Estimates, from a fitted model

# ML-estimated refractive index n; ML-estimated Debye temperature [K]; ML-estimated formation enthalpy [eV/atom]
RbAlTe2O20H24 = 1.54 353 -1.21
CaTiSi2O7 = 1.80 636 -3.26
Na0.85Li0.15HoMo2O8 = 1.99 345 -2.52
Pr4N2O3 = 2.45 333 -2.80
Nd3Te2Ag5O13 = 2.11 314 -1.79
Rb2InI2Cl3 = 1.76 121 -1.53
NaBe4NbO7 = 1.86 730 -2.91
O1.893Y0.08Zr0.92 = 2.21 555 -3.81
BeAl1.88V0.12O4 [Pnma] = 1.76 952 -3.33
barium sulfite = 1.71 295 -2.48
In6PbSe10 = 2.96 178 -0.61
Sr4Ho6Sn2Ge6O29 = 1.83 398 -2.90
KYMo2O8 = 1.91 321 -2.54
SrSmPO = 2.73 330 -2.52
Tl3FeI5 = 2.41 100 -0.56
MnHVO4 = 2.04 436 -2.06
Ca3Co2Cl2O5 = 2.02 359 -2.36
DyBr0.97Cl0.03O = 2.01 236 -3.27
Ta2MnF12 = 1.46 211 -3.26
K2NiSe2 = 2.20 191 -0.95
cesium strontium chloride = 1.58 185 -2.66
MoLi6O6 = 1.92 606 -2.23
CdSbO2F = 2.01 248 -1.69
CoTaO4 = 2.36 496 -2.32
F2 = 1.41 157 -0.22
Na9Bi13Se24 = 3.83 191 -0.62
Rb2SiCl6 = 1.63 168 -1.86
Ba2AgClO6 = 1.96 253 -1.49
Ga2GeSb2O8 = 1.94 320 -1.83
N2H8Se0.7Te0.3Cl6 = 1.78 208 -0.44
Rb2Mn2W3O12 = 1.82 260 -2.24
Na2Ca2(SO4)3 = 1.54 416 -2.29